monoclinic Ag2Mo3O10 (silver molybdenum oxide) [#12]; ML-r²SCAN; conduction-band polaron binding energy 207 meV
GaN/Zn0.875Mg0.125O heterojunction, coherently strained to (0001)-oriented Mg0.3125Zn0.6875O; ML-HSE06 with spin–orbit coupling; predicted E_g(Mg0.125Zn0.875O) 2.89 eV
PbF2(110) grown on TmN(100); ML-r2SCAN+rVV10; interface dipole (ID) -0.23 eV
orthorhombic Lu3Pt4Ge4 (lutetium platinum germanide) [#71]; ML-r²SCAN; minimum unscreened plasma energy over polarizations 2.34 eV
monoclinic ordered Ba0.25Sr1.75AgCoO6 [#8]; ML-r2SCAN+U; spin polarisation at the Fermi level -44 %
orthorhombic La-Fe-Ni compound LaFeNi3 [#71]; ML-r²SCAN; asymptotic Curie temperature 609 K
CaNi2GaSn [P4/nmm]; ML-r²SCAN; electrical resistivity times electron MFP 11.4 ×10⁻¹⁶ Ω m²
rhombohedral Rb3K3CaF8 (rubidium potassium calcium fluoride) [#166]; ML-r²SCAN; in-plane electron effective mass m*_ab 0.59 m_e